Surrogate-model predictions for possibly hypothetical materials (not first-principles results):

[ML-r2SCAN+U] trigonal PuRhPbO6 (space group P-31c): hole mass = 2.47 m0
[ML-r²SCAN] cubic Hf (space group Im-3m), dilute Fe impurity: heat of solution ΔH_sol from the pure element = 0.79 eV
[ML-r²SCAN] hexagonal Al3NiPd2 (space group P6_3/mmc), neutral Pd monovacancy, palladium chemical potential at its upper limit: formation energy = 1.82 eV
[ML-r²SCAN] YTi2ZrN5 (space group Cmcm): shear modulus = 141 GPa
[ML-r2SCAN+rVV10] monoclinic CaAs2 (space group P2_1/m): shear modulus = 32.1 GPa
[ML-r²SCAN] non-crystalline Si0.5Mg0.44Ti0.06O0.78N0.52 (remark: a learned potential made the glass): formation energy per atom = -2.17 eV per atom
[ML-r2SCAN with HSE06's shift] melt-quenched amorphous arsenic-tellurium (29 at.% As and 71 at.% Te) (remark: a learned potential made the glass; this method failed a lab check): predicted optical band gap (Tauc) = 0.63 eV
[ML-r2SCAN with HSE06 band edges] gallium nitride (0001) covered by hafnium monosilicide (remark: this method failed a lab check): barrier height Φ_Bn = 0.51 eV
[ML-r²SCAN] orthorhombic PtW2 (010) (space group Cmcm): E_ads(H) from r2SCAN = -0.54 eV
[an ML model of a dielectric-dependent hybrid with spin–orbit coupling] Sr0.5Ca0.5Zr0.25Ti0.75O3/lead hafnate heterojunction, pseudomorphic on SrTiO3(001) (remark: this method failed a lab check): hole barrier from Sr0.5Ca0.5Zr0.25Ti0.75O3 into PbHfO3 = -0.91 eV
[ML-r²SCAN] monoclinic Cr2MgO4 (space group P2/m): directionally averaged lattice thermal conductivity κ_l at room temperature for a monoisotopic composition (Peierls–Boltzmann equation, r2SCAN) = 21.8 W/mK
[ML-r2SCAN+rVV10] melt-quenched amorphous P-doped ZrO2 (11 cation % P) (remark: a learned potential made the glass): tensile modulus = 125 GPa